Crystal	Method	Remark	Predicted Tauc gap [eV]
amorphous Al0.48Mg0.37Hf0.15O1.39	ML-r²SCAN with HSE06's shift	a learned potential made the glass; this method failed a lab check	5.6
amorphous In60Pb28Co12 oxide	ML-r²SCAN with HSE06's shift	a learned potential made the glass; this method failed a lab check	2.5